Calculated results with some random noise added

compound	space group	system	functional	result
gallium(III) arsenide	-	(Si_As–Be_Ga) defect complex	approximate DFT-HSE06	pairing energy for Fermi level in the middle of the gap (positive means attraction) -0.58 eV
C	Fd-3m	N on C's site next to O on C's site	approximate DFT-HSE06	(+1/0) level's depth below the conduction band minimum 2.78 eV